Rough figures, taken from calculations and perturbed at random

4H-silicon carbide (P63mc), H(i)–Cl(C) pair / approximate HSE06 / binding energy E_b for (Cl(C)–H(i))^2+ from Cl(C)^3+ + H(i)^- (isolated defects minus complex): 2.19 eV